# Values estimated by a neural network for possibly hypothetical materials

With ML-DFT-HSE06, we obtain for strontium on the silver site (SrAg) in potassium neodymium silver sulfide KNd2AgS4 (No. 63) (remark: further charges may be stable; 4f levels left out) an ε(0/+) − Ev of 2.18 eV. With an ML model of the bands' velocities (r²SCAN, with PBEsol's spin-orbit correction), we obtain for antiperovskite Y3AlC a plasma energy ħω_p (r2SCAN) of 0.77 eV. With ML-DFT-r2SCAN, we obtain for the WC/Cd2SeTe(110) interface an energy per unit interface area of 2.49 J/m2. With ML-DFT-r2SCAN, we obtain for a neutral Mg vacancy in Sr3MgSi2O8 (P-3) (Mg-rich) a ΔEf of 9.67 eV. With ML-r²SCAN+rVV10 with HSE06 band edges, we obtain for Fd-3m PrMg2(100) on F-43m BN(100), fit 2 (remark: this method failed a lab check; 4f levels left out) an n-type Schottky barrier of 2.80 eV. With ML-r²SCAN+rVV10, we obtain for the (201) face of CuAu3 intermetallic (No. 59) a work function of 5.11 eV. With ML-DFT-HSE06, we obtain for scandium metaphosphate (ScP3O9) (No. 9) a clamped-ion dielectric permittivity ε(∞) of 2.48. Calculations on a P-421m BaS3(100)/P3221 SiO2(10-10) junction, lattice match 3 with ML-r²SCAN+rVV10 with HSE06 band edges yield a VBM of BaS3 relative to SiO2 of 3.78 eV. Calculations on a-W57Ir34Al9 with ML-DFT-r2SCAN (remark: a learned potential made the glass; the modulus is about 15% above a fully relaxed glass's) yield a modulus of elasticity of 215 GPa. With ML-r²SCAN+rVV10, we obtain for glassy Ge35Te35Si16Sb14 (remark: a learned potential made the glass) a modulus of elasticity of 35.1 GPa. With ML-DFT-r2SCAN, we obtain for Ti2Cu3 on AlGaN2(000-1) an energy per unit interface area of -0.37 J/m2. With an ML model of the study of a defect (r²SCAN, against HSE06's band edges), we obtain for a hydrogen interstitial defect (H_i) in Cu2MgSiS4 (No. 31) (remark: further charges may be stable) a formation energy of the defect with the Fermi level at mid-gap, under growth conditions that favour it of 1.91 eV. With ML-DFT-HSE06, we obtain for the calcium copper tungsten oxide CaCuW2O8 (No. 2) an estimated Eg of 3.60 eV. With ML-DFT-r2SCAN, we obtain for Sr2P2O5 (No. 2) a total (electronic + ionic) dielectric constant of 8.5. With ML-r²SCAN+rVV10, we obtain for the Co(0001)–single-layer HfS2 interface a rigid work of separation of 1.17 J/m2. With ML-DFT-r2SCAN, we obtain for the (101) face of holmium ruthenium boride HoRuB2 (No. 62) a work function of 2.53 eV.